Q: What does ML-r2SCAN give for the (010) surface of ReZnOsAs6 in Ama2?
A: The work function Φ is 4.8 eV.

Q: What does ML-r2SCAN give for a single tungsten impurity atom in cubic Ca (calcium metal) in Im-3m?
A: The solution energy referenced to the solute's elemental chemical potential is 2.3 eV.

Task: estimate the ML-r²SCAN+rVV10 result for the monoclinic CsNbI6(110) surface in C2/c.
Answer: surface formation energy 0.2 J m-2

Q: What does ML-r2SCAN give for tetragonal Mg14AgIn in P4/mmm?
A: The bulk elastic modulus is 43 GPa.

Task: estimate the ML-r2SCAN result for tetragonal SrMg3SnN4 in I41/a.
Answer: valence-band hole effective mass 3.0 m₀

Task: estimate the ML-HSE06+SOC result for the interface of Ga0.8125Al0.1875As with In0.25Al0.6875Ga0.0625As on GaAs(110) (remark: this method failed a lab check).
Answer: electron barrier from Al0.1875Ga0.8125As into In0.25Al0.6875Ga0.0625As 0.0 eV

Q: What does ML-r²SCAN+rVV10 give for Sb(0001) on RhSi(110) (FeSi structure) (remark: this method failed a lab check)?
A: The ideal work of separation is 1.0 J m-2.

Q: What does ML-r²SCAN with HSE06's shift give for amorphous TeO2–Nb2O5 (75 mol% TeO2, 25 mol% Nb2O5) (remark: a learned potential made the glass; this method failed a lab check)?
A: The predicted optical gap E_opt from Tauc extrapolation is 3.6 eV.

Task: estimate the ML-r²SCAN+rVV10 result for the (010) surface plane of monoclinic HgCN2 (mercuric cyanamide) in P21/c.
Answer: surface formation energy 0.4 J m-2

Task: estimate the ML-r²SCAN+rVV10 with HSE06 band edges result for rhombohedral RbSmO2(10-14)/orthorhombic Te2SO7(010) (remark: 4f levels left out).
Answer: hole barrier from RbSmO2 into Te2SO7 3.5 eV

Task: estimate the ML-r2SCAN result for rhombohedral LaCuF6 in R-3m.
Answer: me* 17 m₀

Task: estimate the ML-r2SCAN result for cubic Sc4Ga12Ge in Im-3m.
Answer: formation energy from the elements -0.4 eV per atom